Compound; Theory; Remark; Energy of formation ΔE_f [eV atom⁻¹]
amorphous LaMgOx (La:Mg = 77:23); ML-r2SCAN+rVV10; a learned potential made the glass; -3.48
amorphous Ir81Al19 oxide; ML-r2SCAN+rVV10; a learned potential made the glass; -1.58
amorphous In0.58Sn0.22Zr0.2Ox; ML-r2SCAN+rVV10; a learned potential made the glass; -2.18
amorphous O–H (47 at.% O and 53 at.% H, density 2.476 g/cm³); ML-r2SCAN+rVV10; a learned potential made the glass; -0.88
amorphous aluminum indium oxide (In/(Al+In) = 0.04); ML-r2SCAN+rVV10; a learned potential made the glass; -3.15
amorphous Sb–P–Te–S (29 at.% Sb, 18 at.% P, 15 at.% Te and 38 at.% S); ML-r2SCAN+rVV10; a learned potential made the glass; -0.10
amorphous Zr-Sc-O-N (cation ratio Zr:Sc = 91:9, N/(N+O) = 0.12); ML-r2SCAN+rVV10; a learned potential made the glass; -3.41
amorphous Si66Al26Mg8 oxide; ML-r2SCAN+rVV10; a learned potential made the glass; -3.01
amorphous Ta–Ge–Se (47 at.% Ta, 17 at.% Ge and 36 at.% Se); ML-r2SCAN+rVV10; a learned potential made the glass; -0.45
amorphous C45B24N19Si12 at 2.765 g/cm³; ML-r2SCAN+rVV10; a learned potential made the glass; -0.03
amorphous arsenic-antimony (30 at.% As and 70 at.% Sb); ML-r2SCAN+rVV10; a learned potential made the glass; 0.11
amorphous Co51Si49 oxide; ML-r2SCAN+rVV10; a learned potential made the glass; -2.46
amorphous Si-Al-Ba-O-N (cation ratio Si:Al:Ba = 88:7:5, N/(N+O) = 0.54); ML-r2SCAN+rVV10; a learned potential made the glass; -1.89
amorphous Ge–Te–Se (4 at.% Ge, 87 at.% Te and 9 at.% Se); ML-r2SCAN+rVV10; a learned potential made the glass; 0.11
amorphous Ni–Ge–Sb (76 at.% Ni, 7 at.% Ge and 17 at.% Sb); ML-r2SCAN+rVV10; a learned potential made the glass; -0.08
amorphous Hf89Al7Zr4 oxide; ML-r2SCAN+rVV10; a learned potential made the glass; -3.70
amorphous Zr–W–Ta–B (56 at.% Zr, 9 at.% W, 3 at.% Ta and 32 at.% B); ML-DFT (r2SCAN); a learned potential made the glass; -0.18
amorphous Zn0.53Te0.32Ga0.15Ox; ML-r2SCAN+rVV10; a learned potential made the glass; -1.53
amorphous Zr–Ni (64 at.% Zr and 36 at.% Ni); ML-DFT (r2SCAN); a learned potential made the glass; -0.21
amorphous Ta0.41Hf0.24Al0.2Ti0.15Ox; ML-r2SCAN+rVV10; a learned potential made the glass; -3.27
amorphous Hf42Ti35La23 oxide; ML-r2SCAN+rVV10; a learned potential made the glass; -3.63
amorphous Si0.57Ge0.26Ta0.17Ox; ML-r2SCAN+rVV10; a learned potential made the glass; -2.65
amorphous Bi0.7Ba0.3Ox; ML-r2SCAN+rVV10; a learned potential made the glass; -1.72
amorphous silicon-boron-nitrogen (17 at.% Si, 46 at.% B and 37 at.% N, density 2.970 g/cm³); ML-r2SCAN+rVV10; a learned potential made the glass; -0.52
amorphous Si0.63Ti0.26P0.11Ox; ML-r2SCAN+rVV10; a learned potential made the glass; -2.96
amorphous La–Ti–Zr–B (48 at.% La, 35 at.% Ti, 7 at.% Zr and 10 at.% B); ML-DFT (r2SCAN); a learned potential made the glass; 0.13
amorphous La71W29 oxide; ML-r2SCAN+rVV10; a learned potential made the glass; -3.28
amorphous W–Ti–Si (47 at.% W, 32 at.% Ti and 21 at.% Si); ML-DFT (r2SCAN); a learned potential made the glass; -0.06
amorphous Zr–C (77 at.% Zr and 23 at.% C); ML-DFT (r2SCAN); a learned potential made the glass; -0.25
amorphous zinc indium tin oxide (Zn0.44In0.36Sn0.2O1.38); ML-r2SCAN+rVV10; a learned potential made the glass; -1.69
amorphous Al0.65Zr0.16Ba0.12Hf0.07Ox; ML-r2SCAN+rVV10; a learned potential made the glass; -3.36
amorphous BaAlOx (Ba:Al = 93:7); ML-r2SCAN+rVV10; a learned potential made the glass; -2.82